Values estimated by a neural network for real and hypothetical materials (not calculations):

formula; space group; case; theory; remark; result
Y₂RuGa; #123; -; ML-DFT-r2SCAN; -; formation energy -0.5 eV/atom
Ti3N4; Pnma; (111) surface; ML-DFT-r2SCAN; -; surface energy 1.5 J/m2
cubic CdSe(110) on top of orthorhombic SrSnO₃(010); -; -; ML-r2SCAN+rVV10 with HSE06 band edges; -; valence offset (film less substrate) 1.9 eV
film of PtSi on N-terminated diamond(111); -; -; ML-r2SCAN with HSE06 band edges; this method failed a lab check; electron barrier 1.0 eV
VRuIr; Cmcm; (010) surface; ML-BEEF-vdW, on RPBE's structures; -; adsorption energy of CO by BEEF-vdW -1.7 eV
monolayer Sb2Te3 on Rh(100); -; -; ML-r2SCAN+rVV10 with HSE06 band edges; this method failed a lab check; electron barrier -0.1 eV
Sc₂Si₂O₇ (scandium disilicate); #133; -; an ML model of an optimally tuned hybrid; -; estimated band gap 7.5 eV
amorphous Hf56Ca27Al17 oxynitride with 7% N; -; -; ML-r2SCAN+rVV10; a learned potential made the glass; density 6.9 g/cm³
Mg₅MnAu₆; #12; -; ML-DFT-r2SCAN; -; plasma frequency 6.4 eV
film of AuZn on 4H-SiC(0001̄); -; -; ML-DFT-r2SCAN; -; interface energy 1.7 J/m²
Sr₄Ca₈Mo₉O₃₀; #156; -; ML-r2SCAN+U; -; estimated band gap 1.1 eV
monolayer PtS2 on Ir(111); -; -; ML-r2SCAN+rVV10; -; unrelaxed work of separation 1.8 J/m²
FeTi₂O₆; #136; -; ML-r2SCAN+U+rVV10; -; hole mass 1.8 m_e
KCu4(VO4)3; C2/c; -; ML-DFT-r2SCAN; -; estimated band gap 1.1 eV
Sc₄Ti₃Al; #166; -; ML-DFT-r2SCAN; -; plasma frequency 1.9 eV
amorphous Si₀.₆₄Mg₀.₃₆O₁.₆₄; -; -; ML-DFT-r2SCAN; a learned potential made the glass; formation energy -2.9 eV/atom